PtIn₂/In₂AsP (001); ML-r2SCAN; interface energy 0.9 J/m²